Surrogate-model predictions for known or invented materials:

Se2PdPtSb2 (P3m1) by ML-r²SCAN+rVV10 -> ε2 at 3 eV excluding the intraband (Drude) term 12.5
hexagonal CaBeS2 (P61, no. 169) by ML-DFT (r2SCAN) -> electron-polaron mass m_pol 1.30 m_0
hexagonal SrP3Ga2 (P6/mmm, no. 191) by ML-DFT (r2SCAN) -> ħω_p (max) 4.64 eV
orthorhombic Tb2FeC6 (Pbam, no. 55) by ML-DFT (r2SCAN) -> ε2 at 0.5 eV excluding the intraband (Drude) term 22.7
amorphous B46C36Fe12Si6 at 2.004 g/cm³ by ML-r²SCAN+rVV10 (remark: a learned potential made the glass; the potential biases the coordination) -> average coordination number 4.4
tetragonal MgTi5Ni5Pt6 (I4/mmm, no. 139) by ML-DFT (r2SCAN) -> vF,rms 2.95 ×10⁵ m/s
hexagonal Y4Sc2V2C7 (P-62m, no. 189) by ML-DFT (r2SCAN) -> magnitude of the spin polarization at the Fermi level 7.2 %
monoclinic Li2NiSnO4 (P2/m, no. 10), T = 300 K by ML-r²SCAN+U -> κ-weighted median phonon relaxation time 5.0 ps